Hf3C2Al (Immm) by ML-PBEsol with spin–orbit coupling => bulk resistivity at room temperature 20.6 μΩ·cm
trigonal InZr2SiS2 (P-3m1) by ML-r²SCAN => bulk resistivity at room temperature 54 μΩ·cm